Estimates, from a fitted model

For each compound: ML-estimated stiffness coefficient C33 [GPa]; ML-estimated Debye temperature [kelvin]
InSr2 38.7 167
Mg0.97Mn0.03O2H2 48.9 572
SiGe3O5 114 370
PdNi3Cs5Cl13 39.7 160
Na2.7K0.3N 46.3 295
Be0.4Cd0.6Se 109 235
Rb3N 20.9 103
Te0.75O0.25 72 166
Ga6YSbO13 301 509
SrH2O2 35.5 337
CaZnMn2O6 254 536
Mn2Cs3Cl7 40.6 180